Q: What does ML-DFT-r2SCAN give for monoclinic Ag2ZnSiTe2Tl2 (C2)?
A: The hole mass is 0.46 m_0.

Q: What does ML-DFT-r2SCAN give for tetragonal LaTaN2Se (P4mm)?
A: The hole mass is 0.77 m_0.

Q: What does ML-DFT-r2SCAN give for triclinic Ca8Ge7VO24 (P-1)?
A: The hole mass is 14.9 m_0.

Q: What does ML-r2SCAN+rVV10 give for MgCO3·3H2O (P21/c)?
A: The hole mass is 14.5 m_0.

Q: What does ML-r2SCAN+U+rVV10 give for orthorhombic Ho2Mn5Nb3H10 (Pca2_1)?
A: The hole mass is 2.98 m_0.

Task: estimate the ML-DFT-r2SCAN result for triclinic Rh3(TeO3)Br3 (P-1).
Answer: hole mass 2.28 m_0

Task: estimate the ML-r2SCAN+rVV10 result for monoclinic LiLaGeBi4S9 (Cc).
Answer: hole mass 1.23 m_0

Q: What does ML-r2SCAN+rVV10 give for cubic Tc(HF2)F4 (I2_13)?
A: The hole mass is 27.9 m_0.

Q: What does ML-r2SCAN+U+rVV10 give for monoclinic Hg3VS2F6 (C2/m)?
A: The hole mass is 8.5 m_0.

Task: estimate the ML-DFT-r2SCAN result for orthorhombic Y3ReO8 (Cmcm).
Answer: hole mass 2.68 m_0

Task: estimate the ML-r2SCAN+rVV10 result for trigonal BiMgZnAlTe2 (P3m1).
Answer: hole mass 0.42 m_0

Task: estimate the ML-r2SCAN+U result for NiIn6WO12 (P-1).
Answer: hole mass 8.5 m_0

Task: estimate the ML-DFT-r2SCAN result for orthorhombic NiBeO2 (Pna2_1).
Answer: hole mass 4.0 m_0

Task: estimate the ML-r2SCAN+rVV10 result for tetragonal Tl2CdTe4 (I-4).
Answer: hole mass 0.49 m_0

Q: What does ML-r2SCAN+U give for monoclinic Y2MnPdO6 (P2_1/c)?
A: The hole mass is 2.34 m_0.

Task: estimate the ML-DFT-r2SCAN result for cubic V4SiS8 (F-43m).
Answer: hole mass 4.1 m_0

Q: What does ML-r2SCAN+rVV10 give for monoclinic C12H13PuTa2O4 (P2_1)?
A: The hole mass is 31.9 m_0.

Task: estimate the ML-DFT-r2SCAN result for rhombohedral Cs2Pb(ZrO3)2 (R-3m).
Answer: hole mass 1.95 m_0

Task: estimate the ML-DFT-r2SCAN result for orthorhombic CaSb2N4 (Cmcm).
Answer: hole mass 1.26 m_0

Q: What does ML-r2SCAN+U give for trigonal SrMn2O3 (P-3m1)?
A: The hole mass is 2.58 m_0.

Task: estimate the ML-r2SCAN+rVV10 result for NH4H2PO4 (P212121).
Answer: hole mass 15.3 m_0

Q: What does ML-r2SCAN+rVV10 give for orthorhombic CsCdScS3 (Cmcm)?
A: The hole mass is 0.98 m_0.

Q: What does ML-r2SCAN+rVV10 give for monoclinic RbYCl4 (C2/c)?
A: The hole mass is 4.0 m_0.

Task: estimate the ML-r2SCAN+U result for orthorhombic Tl2CrCl3F (Cmmm).
Answer: hole mass 2.36 m_0